Machine-learning estimates, not calculations

## monoclinic HfO2 [P21/c], Nb_Hf substitutional defect with the Li_i defect as its nearest neighbour
ML-predicted HSE06 results
binding energy (positive if they attract) (Nb_Hf(-1) + Li_i(-1) → Nb_Hf–Li_i(-2)): 0.12 eV

## AlN, diffusing Ti interstitials in charge state +1, wurtzite
estimated r2SCAN results
rate-limiting migration barrier: 2.08 eV

## θ-Al2O3, As on the O site paired with a O vacancy carrying total charge +1
ML-estimated r2SCAN results
kinetic barrier to long-range diffusion: 3.33 eV

## zinc-blende BAs, interstitial H atom in the +1 charge state
surrogate r2SCAN results
migration energy: 0.62 eV

## beta-Ga2O3 [C2/m], Mo substituting for Ga paired with a K interstitial
estimated HSE06 results
association energy for Mo_Ga(+1) + K_i(+1) → Mo_Ga–K_i(+2): -0.32 eV

## α-quartz SiO2 [P3221], Ge on Si's site next to interstitial vanadium (V, which isn't a vacancy)
estimated HSE06 results
remark: shallow levels aren't counted
transition level above valence band (+1/0): 4.8 eV

## hexagonal La2O3, Hf_La substitution paired with Mg replacing a La atom
estimated HSE06 results
remark: shallow levels aren't counted
CBM-referenced depth of ε(0/-2): 0.35 eV

## zinc-blende GaSb, single Sb vacancy immediately neighbouring Sn occupying one Ga site
ML-estimated HSE06 results
equilibrium binding energy at the valence band's top: 0.51 eV